Estimates for ideal, clean interfaces

crystal; method; remark; result
orthorhombic BaCeO3(001) on a cubic CaSe(100) substrate; surrogate r2SCAN+rVV10; -; separation work 0.79 J/m²
oP10-CrB4(100) on an orthorhombic Bi2GeO5(110) substrate; surrogate r2SCAN+rVV10; this method failed a lab check: work of separation; separation work 3.2 J/m²
cubic CaO(100) on a kesterite Cu2ZnSnS4(001) substrate; surrogate r2SCAN+rVV10; -; separation work 0.96 J/m²
monoclinic Pd7Se2(001) on a cubic LaZn(100) substrate; surrogate r2SCAN+rVV10; -; separation work 3.69 J/m²
cubic YMg(111) on a hexagonal K3P(0001) substrate; surrogate r2SCAN+rVV10; this method failed a lab check: work of separation; separation work 1.24 J/m²
Be(0001) on GeO2(0001) (quartz structure); surrogate r2SCAN+rVV10; this method failed a lab check: a work of adhesion's change between two substrates; ideal work of separation (W_sep) 0.3 J/m²
R-3m RbLaS2(10-14) on F-43m ZnSe(110); surrogate r2SCAN+rVV10; -; separation work 0.44 J/m²
R-3 MgTiO3(0001) on Immm CsS(010); surrogate r2SCAN+rVV10; -; separation work 0.86 J/m²
Fm-3m KF(100) on I4/mmm Pr2O2Te(101); surrogate r2SCAN+rVV10; -; separation work 0.58 J/m²
Fm-3m Ir(110) on I-42d ZnGeAs2(110); surrogate r2SCAN+rVV10; this method failed a lab check: work of separation; separation work 3.69 J/m²
tetragonal CoSn2(101) on a tetragonal Ba2SnO4(001) substrate; surrogate r2SCAN+rVV10; this method failed a lab check: work of separation; separation work 0.67 J/m²
rhombohedral RbNdO2(0001) on a hexagonal ZnS(10-10) substrate; surrogate r2SCAN+rVV10; -; separation work 0.45 J/m²